# A fitted model's guesses for known or invented materials (not first-principles results)

When amorphous Si85Ti15 oxynitride with 9% N is calculated with ML-r²SCAN (remark: a learned potential made the glass), the formation energy is -2.74 eV per atom. We ran ML-r²SCAN on amorphous Al68Ge32 oxide (remark: a learned potential made the glass) and found that its formation energy is -2.76 eV per atom. We ran ML-r2SCAN+D3 on non-crystalline As21Se73S6 (at.%) (remark: a learned potential made the glass) and found that its formation energy is 0.03 eV per atom. When amorphous Si68Mg16Ni16 oxynitride with 11% N is calculated with ML-r²SCAN (remark: a learned potential made the glass), the formation energy is -2.58 eV per atom. When non-crystalline Si0.49Ti0.43Sr0.08O1.59N0.22 is calculated with ML-r²SCAN (remark: a learned potential made the glass), the formation energy is -2.76 eV per atom. When non-crystalline Al12As34Se27S27 (at.%) is calculated with ML-r2SCAN+D3 (remark: a learned potential made the glass), the formation energy is -0.27 eV per atom. We ran ML-r²SCAN on amorphous Al61As26Sc13 oxynitride with 14% N (remark: a learned potential made the glass) and found that its formation energy is -2.65 eV per atom. When non-crystalline TiO2–Al2O3–SiO2 (58.6 mol% TiO2, 14.9 mol% Al2O3, 26.4 mol% SiO2) is calculated with ML-r²SCAN (remark: a learned potential made the glass), the formation energy is -2.99 eV per atom. We ran ML-r2SCAN+D3 on non-crystalline As16Se84 (at.%) (remark: a learned potential made the glass) and found that its formation energy is 0.05 eV per atom. We ran ML-r2SCAN+D3 on non-crystalline As19Sb40S41 (at.%) (remark: a learned potential made the glass) and found that its formation energy is -0.07 eV per atom. We ran ML-r²SCAN on amorphous Al44Si39La17 oxide (remark: a learned potential made the glass) and found that its formation energy is -3.16 eV per atom. When non-crystalline Si0.94Sr0.06O0.97N0.65 is calculated with ML-r²SCAN (remark: a learned potential made the glass), the formation energy is -2.09 eV per atom. When non-crystalline Si0.61Ti0.2Mg0.19O1.45N0.24 is calculated with ML-r²SCAN (remark: a learned potential made the glass), the formation energy is -2.66 eV per atom. When non-crystalline Si0.77Y0.23O1.52N0.25 is calculated with ML-r²SCAN (remark: a learned potential made the glass), the formation energy is -2.80 eV per atom. When non-crystalline Ga10Sb16Te56Se18 (at.%) is calculated with ML-r2SCAN+D3 (remark: a learned potential made the glass), the formation energy is -0.10 eV per atom. We ran ML-r2SCAN+D3 on amorphous Si20As19Te38Se23 (remark: a learned potential made the glass) and found that its formation energy is -0.07 eV per atom. We ran ML-r²SCAN on non-crystalline Y2O3–SiO2–Sc2O3 (69.6 mol% Y2O3, 21.4 mol% SiO2, 8.9 mol% Sc2O3) (remark: a learned potential made the glass) and found that its formation energy is -3.47 eV per atom. We ran ML-r²SCAN on amorphous Si44Mg24Y24La8 oxide (remark: a learned potential made the glass) and found that its formation energy is -3.24 eV per atom. When non-crystalline Ga10Ge12Se58S20 (at.%) is calculated with ML-r2SCAN+D3 (remark: a learned potential made the glass), the formation energy is -0.18 eV per atom. When non-crystalline SiO2–Al2O3–Ta2O5–La2O3 (66.7 mol% SiO2, 14.7 mol% Al2O3, 12.7 mol% Ta2O5, 6 mol% La2O3) is calculated with ML-r²SCAN (remark: a learned potential made the glass), the formation energy is -3.04 eV per atom. We ran ML-r²SCAN on amorphous Sc69Si31 oxide (remark: a learned potential made the glass) and found that its formation energy is -3.41 eV per atom. We ran ML-r2SCAN+D3 on non-crystalline Ge30Si13Te27Se30 (at.%) (remark: a learned potential made the glass) and found that its formation energy is -0.09 eV per atom. We ran ML-r²SCAN on non-crystalline Y2O3–SiO2–Al2O3 (32.1 mol% Y2O3, 57.1 mol% SiO2, 10.7 mol% Al2O3) (remark: a learned potential made the glass) and found that its formation energy is -3.37 eV per atom. When non-crystalline Si9Sb24Se67 (at.%) is calculated with ML-r2SCAN+D3 (remark: a learned potential made the glass), the formation energy is -0.21 eV per atom.